Formula & Space group & Theory & Result \\
\hline
(0001) Li$_2$CuSnO$_4$ surface & #157 & ML-r²SCAN+U+rVV10 & ionization potential 4.6 eV \\
Ti$_2$N$_2$Po & #15 & ML-HSEsol & predicted band gap 0.4 eV \\
Ga in Pd at 600 K & - & ML-DFT-r2SCAN & free energy of segregation to grain boundaries -0.3 eV \\
ZrCsRb$_{2}$OH$_{5}$ & I4mm & ML-DFT-r2SCAN & electron effective mass 0.9 m_e \\